Q: What does ML-r²SCAN give for Er₂W₂O₇ (space group Fd3̄m, cubic)?
A: The mean phonon frequency is 331 cm-1.

Task: estimate the ML-r2SCAN+U result for CaTa₄Zn₄Fe₄O₁₂ (space group P1̄, triclinic).
Answer: elastic constant (C33) 236 GPa

Q: What does ML-r2SCAN+U give for Zn₄SrFeOs₂O₁₂ (space group C2/m, monoclinic)?
A: The size of the spin polarisation at Fermi level is 20 %.

Task: estimate the ML-r²SCAN result for V_Sr[0] in Sr₂PdSb₆ (space group I4̄2m, tetragonal).
Answer: change of the net moment by a vacancy 0.00 μB

Task: estimate the ML-r2SCAN+U result for Na2Cu(SO4)2 (space group P-1).
Answer: estimated gap slope with log volume 0.3 eV

Q: What does ML-r²SCAN give for Mn2Fe2S7 (space group Fd-3m)?
A: The cohesive energy is 3.9 eV/atom.

Q: What does ML-r²SCAN give for NaAs₃HRh₃S₆ (space group P2₁, monoclinic)?
A: The Debye temperature of the mean phonon frequency is 551 K.

Task: estimate the ML-DD-r2SCANH with spin-orbit coupling result for In₂O₂(CO₃) (space group C2/c, monoclinic).
Answer: excess of the least direct gap over the band gap by DD-r2SCANH 0.10 eV